Machine-learning estimates, not calculations

formula	symmetry	system	theory	remark	result
tetragonal TiSrO$_3$	-	Re$_\text{Sr}$-Al$_\text{Ti}$	surrogate HSE06	-	binding energy (positive if they attract) (Al_Ti(-1) + Re_Sr(+2) → Al_Ti–Re_Sr(+1)) 0.15 eV
cubic Y2O3	Ia-3	Ag on Y's site next to interstitial K	ML-predicted HSE06	shallow levels aren't counted	transition level below conduction band (+1/0) 4.72 eV
alpha-Al$_2$O$_3$	-	Ge$_\text{Al}$-Be$_\text{Al}$	ML-estimated HSE06	shallow levels aren't counted	transition level below conduction band (+2/+1) 7.65 eV
wurtzite GaN	P6$_3$mc, No. 186	P$_\text{Ga}$-Hf$_\text{Ga}$	ML-estimated HSE06	-	binding energy (positive if they attract) (Hf_Ga(+1) + P_Ga(+2) → Hf_Ga–P_Ga(+3)) -0.76 eV
2H-WS$_2$	P6$_3$/mmc, No. 194	Ta$_\text{W}$-La$_\text{W}$	estimated HSE06	-	binding energy (positive if they attract) (La_W(-1) + Ta_W(-1) → La_W–Ta_W(-2)) -0.48 eV
rhombohedral TaLiO$_3$	R3c, No. 161	gold diffusing interstitially, q=+1	ML-r2SCAN	-	migration barrier 1.43 eV
CaF2	Fm-3m	As migration by the interstitial mechanism, fluorite-type, charge -1	ML-predicted HSE06	-	migration barrier 0.68 eV
3C-SiC	F-43m	Na on Si's site next to Ni on C's site	surrogate HSE06	-	binding energy (positive if they attract) (Na_Si(-2) + Ni_C(0) → Na_Si–Ni_C(-2)) 2.33 eV